ScVIr$_2$Sb$_2$ (Pmn2$_1$)
functional: ML-DFT-r2SCAN
electron effective mass m*: 1.24 m_0

CdZnCo2F8 (Cmmm)
functional: ML-r²SCAN+U
electron effective mass m*: 0.50 m_0

Ca7TaSi2N9 (P21/m)
functional: ML-DFT-r2SCAN
electron effective mass m*: 0.74 m_0

Na$_{12}$Ge$_6$Se$_{19}$ (P2$_1$/c)
functional: ML-r²SCAN+rVV10
electron effective mass m*: 0.91 m_0

AlPSe$_2$S$_2$ (P1)
functional: ML-r²SCAN+rVV10
electron effective mass m*: 0.77 m_0

KNa$_2$P (Cmmm)
functional: ML-r²SCAN+rVV10
electron effective mass m*: 0.179 m_0

Cs$_3$K$_2$NpO$_6$ (P1)
functional: ML-DFT-r2SCAN
electron effective mass m*: 41 m_0

Cs$_3$SnTe$_3$ (P2$_1$/c)
functional: ML-r²SCAN+rVV10
electron effective mass m*: 1.12 m_0